{"formula": "R-3m Bi(01-12) on Immm Na2PtO2(011)", "xc": "ML-r²SCAN+rVV10 with HSE06 band edges", "remark": "this method failed a lab check", "Schottky barrier to the conduction band [eV]": 2.39}
{"formula": "pentatungsten trisilicide (100) on top of cobalt(II) fluoride (110)", "xc": "ML-r²SCAN+rVV10 with HSE06 band edges", "remark": "this method failed a lab check", "Schottky barrier to the conduction band [eV]": 2.42}